Surrogate-model predictions

At the ML-estimated r2SCAN+rVV10 level, SnF4(001)/ZnSnP2(100) shows an interfacial work of separation of 0.38 J m-2.
According to ML-estimated r2SCAN+rVV10, Nb3Si(100)/Ti(0001) has an interfacial work of separation of 4.37 J m-2.
According to ML-estimated r2SCAN+rVV10, Li(100)/TiO2(112) (I4_1/amd) (remark: this method failed a lab check: work of separation) has an interfacial work of separation of 1.53 J m-2.
According to ML-estimated r2SCAN+rVV10, Bi(0001)/Ag3Sn(001) has an interfacial work of separation of 0.66 J m-2.
According to ML-estimated r2SCAN+rVV10, P-3m1 SrMg2As2(0001) on C2/c MgGeO3(110) has an interfacial work of separation of 0.8 J m-2.
At the ML-estimated r2SCAN+rVV10 level, Pnma IrSi(010) on I41/amd Sn(110) shows an interfacial work of separation of 2.32 J m-2.
At the ML-estimated r2SCAN+rVV10 level, DyH2(110)/Ba3SiO5(112) (remark: this method failed a lab check: work of separation) shows an interfacial work of separation of 0.86 J m-2.
At the ML-estimated r2SCAN+rVV10 level, Mg(0001)/Gd2BiO2(001) shows an interfacial work of separation of 1.57 J m-2.
At the ML-estimated r2SCAN+rVV10 level, PdCoO2(01-15)/Sb(01-15) shows an interfacial work of separation of 1.96 J m-2.
According to ML-estimated r2SCAN+rVV10, P4132 Nb3Al2C(100) on Fm-3m Pd(111) has an interfacial work of separation of 4.48 J m-2.
According to ML-estimated r2SCAN+rVV10, RuB2(110)/GaAs(100) (remark: this method failed a lab check: work of separation) has an interfacial work of separation of 1.72 J m-2.
According to ML-estimated r2SCAN+rVV10, SrF2(110)/Ba3Nb2O8(01-12) has an interfacial work of separation of 0.93 J m-2.
At the ML-estimated r2SCAN+rVV10 level, LaPt2(111)/Nb(110) shows an interfacial work of separation of 3.23 J m-2.
According to ML-estimated r2SCAN+rVV10, the NiAl(110)/orthorhombic perovskite-type YAlO3(001) interface (remark: this method failed a lab check: a work of adhesion's change between two substrates) has an interfacial work of separation of 1.71 J m-2.
At the ML-estimated r2SCAN+rVV10 level, CrB(111)/RuO2(110) shows an interfacial work of separation of 2.8 J m-2.
According to ML-estimated r2SCAN+rVV10, Sr(111) on KCl(110) (rock salt structure) (remark: this method failed a lab check: a work of adhesion's change between two substrates) has an interfacial work of separation of 0.37 J m-2.
According to ML-estimated r2SCAN+rVV10, Hf(10-10)/NbBO4(110) (remark: this method failed a lab check: work of separation) has an interfacial work of separation of 3.23 J m-2.
At the ML-estimated r2SCAN+rVV10 level, the CoAl(110)/WC-terminated ζ-Fe2N-type W2C(110) interface (remark: this method has passed no lab check, and failed one on pairs that react) shows an interfacial work of separation of 3.8 J m-2.
According to ML-estimated r2SCAN+rVV10, TbHg(100)/trigonal La2O3(01-11) (remark: this method failed a lab check: work of separation) has an interfacial work of separation of 1.52 J m-2.
According to ML-estimated r2SCAN+rVV10, P63/mmc Sm(0001) on R-3m Ti8C5(01-12) has an interfacial work of separation of 2.57 J m-2.
At the ML-estimated r2SCAN+rVV10 level, NiAs(10-11)/Au(100) shows an interfacial work of separation of 2.22 J m-2.
At the ML-estimated r2SCAN+rVV10 level, PtCoO2(0001)/Sr3GaN3(0001) (remark: this method failed a lab check: work of separation) shows an interfacial work of separation of 3.1 J m-2.
At the ML-estimated r2SCAN+rVV10 level, YSb(100)/CaO2(001) (remark: this method failed a lab check: work of separation) shows an interfacial work of separation of 1.49 J m-2.
According to ML-estimated r2SCAN+rVV10, Pd(111)/InTe(110) has an interfacial work of separation of 2.27 J m-2.